formula, symmetry, case, method, remark, result
TlCr3S5, "C2/m, #12", -, ML-r2SCAN+rVV10, -, ΔE_f -0.96 eV/atom
Na(110) on PtCoO2(01−12) (delafossite structure), -, -, ML-r2SCAN+rVV10, this method failed a lab check, ideal work of separation 1.85 J/m^2
Nb4SbSe, "Pmma, #51", -, ML-DFT (r2SCAN), -, ΔE_f -0.41 eV/atom
Cs2NaCaYbAs4H20, "C2/m, #12", -, ML-DFT (r2SCAN), -, ΔE_f -0.34 eV/atom
BiSnSbO6, "P-31c, #163", "silver on the bismuth site, at the allowed chemical potentials that minimize its formation energy", ML-r2SCAN with HSE06 band edges, further charges may be stable, defect formation enthalpy with the Fermi energy at midgap 1.17 eV
Ti3Se2S4, "C2/m, #12", -, ML-DFT (r2SCAN), -, modulus of rigidity 23.7 GPa
"junction between lead titanate and lead hafnate, (001) orientation, at the in-plane lattice constant of LaScO3", -, -, an ML model of a dielectric-dependent hybrid + SOC, this method failed a lab check, CBO (PbHfO3 − PbTiO3) 0.84 eV
ScRh5In4 (001) surface, "C2/m, #12", -, ML-RPBE, -, adsorption energy of OH calculated with the RPBE functional 0.28 eV
Nb3Pt5, P4/mmm, "Nb and Pt on each other's sites, charge: 0", ML-DFT (r2SCAN), -, formation energy of a pair of neighbouring anti-site defects 1.42 eV
Ba2Ca2Y2O, I4/mmm, -, ML-hybrid DFT (HSE06), -, predicted band gap E_g 0.00 eV
non-crystalline Si0.75Hf0.16La0.09O1.257N0.465, -, -, ML-hybrid DFT (HSE06), a learned potential made the glass, predicted band gap (tail states included) 4.35 eV
CuZn(110) on WO2(111) (tugarinovite structure), -, -, ML-r2SCAN+rVV10, this method failed a lab check, ideal work of separation 1.40 J/m^2
gadolinium disilicide/gallium nitride (000-1) metal-semiconductor junction, -, -, ML-r2SCAN with HSE06 band edges, this method failed a lab check; 4f levels left out, electron Schottky barrier 0.69 eV
PrPdSn, Pnma, -, ML-DFT (r2SCAN), -, direction-averaged coefficient of linear thermal expansion (CLTE) at 300 K 12.8 ppm/K
Hf2FeCo3 (10-11) surface, "R-3m, #166", -, an ML model of the study of adsorption in HSE06+D4 (starting from r2SCAN's structures), -, CO adsorption energy (HSE06+D4) -2.86 eV
1L zirconium nitride chloride/silver(110) interface, -, -, ML-r2SCAN+rVV10 with HSE06 band edges, this method failed a lab check, electron Schottky barrier 0.08 eV
GaTi2Ag4As4, Pm, -, ML-DFT (r2SCAN), -, predicted band gap E_g 0.00 eV
non-crystalline Ge37Sb9S54, -, -, ML-r2SCAN+D3, a learned potential made the glass, energy of formation -0.19 eV/atom
FeTi4Te8, "C2/m, #12", -, ML-DFT (r2SCAN), without LO-TO splitting, highest-frequency Γ mode without LO–TO splitting 250 1/cm
Gd2Ru3Cu, "R-3m, #166", -, ML-DFT (r2SCAN), -, ΔE_f -0.24 eV/atom
C15H17NO4, P1, -, ML-r2SCAN+rVV10, -, hole eff. mass 10.3 m_e
ZrSc2Ga4 (101) surface, "I4/mmm, #139", -, ML-DFT (r2SCAN), -, E_surf 1.29 J/m^2
La6Ge2VS14 (11-20) surface, "P3, #143", from the bulk band edges, ML-r2SCAN+rVV10, -, ionisation energy 3.74 eV
Bi2Si2O7, C2/m, Ti on Bi's site, ML-hybrid DFT (HSE06), further charges may be stable, (0/+) thermodynamic transition level above the valence band edge 2.16 eV
Bi3Au/amorphous hafnium oxide interface, -, -, ML-DFT (r2SCAN), a learned potential made the glass; this method failed a lab check, EWF 4.37 eV
CrTi2C6 (10-11) surface, "P-31m, #162", -, ML-DFT (PBEsol), -, workfunction 4.58 eV
Cu2(AsO4)Cl, "P2_1/m, #11", T = 300 K, ML-DFT (r2SCAN), -, κ_L (isotopically pure) 2.89 W/(m·K)
Ni2PtSe4, "P-1, #2", -, ML-DFT (r2SCAN), -, bulk elastic modulus 81 GPa
Ce2HS2N2F7, "P1, #1", -, ML-DFT (r2SCAN), -, average electron effective mass 44 m_e
1L gallium selenide/yttrium(0001) interface, -, -, ML-r2SCAN+rVV10 with HSE06 band edges, this method failed a lab check, electron Schottky barrier 1.60 eV
SrPt3, "Pm-3m, #221", -, ML-DFT (r2SCAN), -, ΔE_f -0.40 eV/atom
amorphous Ge31As35Se34, -, -, ML-r2SCAN+rVV10, a learned potential made the glass, density ρ 4.69 g cm⁻³